{"compound": "KScCu2Os2O9", "space_group": "P-3m1", "system": "(01-11) surface", "method": "ML-r²SCAN", "WF [eV]": 4.8}
{"compound": "L21 Co2FeAl (110)/cubic InAs (110)", "method": "ML-r²SCAN+rVV10 with HSE06 band edges", "remark": "this method failed a lab check", "n-type SBH [eV]": -0.6}
{"compound": "Fm-3m NaBr(100) on I41/amd TaBO4(110)", "method": "ML-r²SCAN+rVV10 with HSE06 band edges", "hole barrier from NaBr into TaBO4 [eV]": 2.1}
{"compound": "As1 Ba2 In1 P2 Sr1", "space_group": "Cmce", "system": "As vacancy hopping, ion charge: 2, path: the easiest", "method": "ML-r²SCAN on a learned potential's paths", "migration energy [eV]": 1.4}
{"compound": "Ni1 P4 Si3", "space_group": "Pmn2_1", "system": "temperature: 300", "method": "ML-r²SCAN+rVV10", "mean κ_lat at 300 K with no phonon–isotope scattering (r2SCAN phonon BTE) [W/mK]": 39}
{"compound": "As2 Ca1 Se4", "space_group": "Pc", "system": "W dopant on an As site, in the growth that favours it most", "method": "ML-r²SCAN with HSE06 band edges", "remark": "further charges may be stable", "formation energy with the Fermi level at midgap [eV]": 3.0}
{"compound": "Mo2 V2 W3", "space_group": "R-3m", "system": "(11-20)-oriented surface", "method": "ML-r²SCAN", "WF [eV]": 4.7}
{"compound": "a-Si0.8Ge0.12Al0.08O1.96", "method": "ML-r²SCAN+rVV10", "remark": "a learned potential made the glass", "dens. [g cm⁻³]": 2.4}